Task: estimate the ML model of a learned potential result for amorphous Al–Y–Si–Ti–O (15.8 at.% Al, 10.6 at.% Y, 10.2 at.% Si, 1.1 at.% Ti and 62.3 at.% O).
Answer: density (d) 3.44 g/cm3

Task: estimate the ML model of a learned potential result for amorphous Si–Al–Ti–O (21.6 at.% Si, 9.4 at.% Al, 3.8 at.% Ti and 65.1 at.% O).
Answer: density (d) 2.37 g/cm3

Q: What does an ML model of a learned potential give for amorphous GeSe (atomic ratio Ge:Se = 33:67)?
A: The density (d) is 3.93 g/cm3.

Task: estimate the ML model of a learned potential result for amorphous Si–Mg–Sc–O–N (27.6 at.% Si, 7.4 at.% Mg, 1.8 at.% Sc, 58.7 at.% O and 4.4 at.% N).
Answer: density (d) 2.47 g/cm3

Q: What does an ML model of a learned potential give for amorphous Ge16Sb5Se79?
A: The density (d) is 4.16 g/cm3.

Task: estimate the ML model of a learned potential result for amorphous GeSiSbSe (atomic ratio Ge:Si:Sb:Se = 47:14:17:22).
Answer: density (d) 4.72 g/cm3

Q: What does an ML model of a learned potential give for amorphous Ge34Ga15S24Te27?
A: The density (d) is 4.60 g/cm3.

Q: What does an ML model of a learned potential give for amorphous Al64Se36 oxynitride with 32% N?
A: The density (d) is 3.58 g/cm3.

Task: estimate the ML model of a learned potential result for amorphous Si–Al–Ti–O (19 at.% Si, 15.4 at.% Al, 1.4 at.% Ti and 64.1 at.% O).
Answer: density (d) 2.43 g/cm3

Task: estimate the ML model of a learned potential result for amorphous AsSe (atomic ratio As:Se = 63:37).
Answer: density (d) 4.35 g/cm3

Q: What does an ML model of a learned potential give for amorphous Ge26As11S63?
A: The density (d) is 2.65 g/cm3.

Task: estimate the ML model of a learned potential result for amorphous Mg34Al34S32 oxide.
Answer: density (d) 2.85 g/cm3

Task: estimate the ML model of a learned potential result for amorphous GeAsTe (atomic ratio Ge:As:Te = 6:21:73).
Answer: density (d) 5.50 g/cm3

Q: What does an ML model of a learned potential give for amorphous As67Al17Ta16 oxide?
A: The density (d) is 4.03 g/cm3.

Task: estimate the ML model of a learned potential result for amorphous La–Si–Sr–O–N (23.9 at.% La, 10.7 at.% Si, 8.1 at.% Sr, 41.3 at.% O and 16 at.% N).
Answer: density (d) 5.17 g/cm3

Task: estimate the ML model of a learned potential result for amorphous Al–Si–O–N (18.9 at.% Al, 18.9 at.% Si, 54.8 at.% O and 7.5 at.% N).
Answer: density (d) 2.63 g/cm3